Machine-learning estimates, not calculations

estimated r²SCAN run on bulk 2H-tungsten diselenide (space group P6_3/mmc, No. 194), interstitial Br diffusion, singly negative finished: migration barrier = 1.23 eV
estimated r²SCAN run on diamond-cubic germanium (space group Fd-3m, No. 227), interstitial Co diffusion, doubly positive finished: migration barrier = 0.4 eV
ML-r²SCAN run on tetragonal tin monoxide (space group P4/nmm, No. 129), interstitial Cr diffusion, net charge 0 finished: migration barrier = 0.78 eV
estimated r²SCAN run on Ga2O3 (space group C2/m), vanadium migration by the interstitial mechanism, β-phase, charge +1 finished: migration barrier = 0.81 eV
surrogate r²SCAN run on TiO2 (space group P42/mnm), Re migration by the interstitial mechanism, rutile, charge +2 finished: migration barrier = 2 eV
surrogate r²SCAN run on Si2N2O (space group Cmc21), Ru migration by the interstitial mechanism, orthorhombic, charge +1 finished: migration barrier = 0.64 eV
estimated HSE run on zinc-blende boron arsenide (space group F-43m, No. 216), interstitial Cr diffusion, triply positive finished: migration barrier = 2.51 eV
ML-predicted r²SCAN run on cuprite cuprous oxide (space group Pn-3m, No. 224), interstitial P diffusion, singly negative finished: migration barrier = 0.76 eV
ML-estimated HSE run on 3C-silicon carbide (space group F-43m, No. 216), interstitial Cr diffusion, doubly positive finished: migration barrier = 3.26 eV
surrogate r²SCAN run on zinc-blende aluminum arsenide (space group F-43m, No. 216), interstitial Mo diffusion, doubly positive finished: migration barrier = 1.38 eV
surrogate r²SCAN run on rutile tin dioxide (space group P4_2/mnm, No. 136), interstitial K diffusion, singly positive finished: migration barrier = 0.37 eV
estimated r²SCAN run on ZnSe (space group F-43m), Au migration by the interstitial mechanism, zinc-blende, charge +1 finished: migration barrier = 0.45 eV
ML-HSE run on zinc-blende ZnS (space group F-43m, No. 216), diffusion of the Re_Zn-V_Zn complex, doubly negative finished: migration barrier = 1.76 eV
ML-r²SCAN run on rock-salt magnesium oxide (space group Fm-3m, No. 225), interstitial Na diffusion, singly positive finished: migration barrier = 1.12 eV
ML-estimated r²SCAN run on zinc-blende gallium arsenide (space group F-43m, No. 216), interstitial Fe diffusion, doubly positive finished: migration barrier = 0.57 eV
ML-predicted r²SCAN run on bulk 2H-tungsten disulfide (space group P6_3/mmc, No. 194), interstitial As diffusion, triply positive finished: migration barrier = 1.22 eV
ML-r²SCAN run on GeO2 (space group P42/mnm), C migration by the vacancy mechanism, rutile, on O's site, paired with a vacancy of O, charge -2 finished: migration barrier = 3.62 eV
ML-estimated r²SCAN run on bixbyite indium oxide (space group Ia-3, No. 206), interstitial C diffusion, net charge +4 finished: migration barrier = 1.77 eV
ML-predicted r²SCAN run on fluorite-type nickel disilicide (space group Fm-3m, No. 225), diffusion of the As_Ni-V_Ni complex finished: migration barrier = 2.98 eV
ML-HSE run on HfO2 (space group Pca21), Fe migration by the interstitial mechanism, polar orthorhombic, charge +1 finished: migration barrier = 2.21 eV
surrogate HSE run on GaN (space group P63mc), Sr migration by the vacancy mechanism, wurtzite, on Ga's site, paired with a vacancy of Ga, charge -4 finished: migration barrier = 2.64 eV
ML-predicted HSE run on wurtzite aluminum nitride (space group P6_3mc, No. 186), interstitial vanadium diffusion, triply positive finished: migration barrier = 2.06 eV
ML-HSE run on zinc-blende cadmium telluride (space group F-43m, No. 216), interstitial Y diffusion, triply positive finished: migration barrier = 1.24 eV
ML-predicted HSE run on wurtzite zinc oxide (space group P6_3mc, No. 186), diffusion of the N_O-V_O complex, singly negative finished: migration barrier = 2.84 eV